A fitted model's guesses:

- GaAl2Sb3 (Cc): ML-DFT (r2SCAN) hole polaron binding 3.8 meV
- Ca2 S1 Se1 (R-3m, #166): ML-r2SCAN+rVV10 and r2SCAN hole polaron binding 66 meV
- O7 P2 Zr1 (P2_1/c, #14): ML-DFT (r2SCAN) hole polaron binding 493 meV
- Ba3 Br1 Ga1 Se4 (I4/mcm, #140): ML-r2SCAN+rVV10 and r2SCAN hole polaron binding 60 meV
- SrBiBTeS11 (P21): ML-r2SCAN+rVV10 and r2SCAN hole polaron binding 60 meV
- Ca3 In2 S6 (R3, #146): ML-DFT (r2SCAN) hole polaron binding 107 meV
- Mg1 Sr2 Te3 (C2, #5): ML-r2SCAN+rVV10 and r2SCAN hole polaron binding 40 meV
- As1 In1 Mg1 S1 (R3m, #160): ML-DFT (r2SCAN) hole polaron binding 25.5 meV
- O7 Ta1 Y3 (C222_1, #20): ML-DFT (r2SCAN) hole polaron binding 297 meV
- Cd1 Cs1 Tb1 Te4 Zn1 (Cmcm, #63): ML-r2SCAN+rVV10 and r2SCAN hole polaron binding 25.4 meV
- Al1 K1 Te2 (Pmn2_1, #31): ML-r2SCAN+rVV10 and r2SCAN hole polaron binding 36 meV
- KNdGeS4 (P21): ML-r2SCAN+rVV10 and r2SCAN hole polaron binding 84 meV
- S1 Se3 Zn4 (P-43m, #215): ML-r2SCAN+rVV10 and r2SCAN hole polaron binding 30 meV
- Be2AsN3 (Cmc21): ML-DFT (r2SCAN) hole polaron binding 140 meV
- N8 Na16 Nb2 O1 (R-3, #148): ML-DFT (r2SCAN) hole polaron binding 310 meV
- Ba1 O4 Sb2 (P-42_1m, #113): ML-DFT (r2SCAN) hole polaron binding 209 meV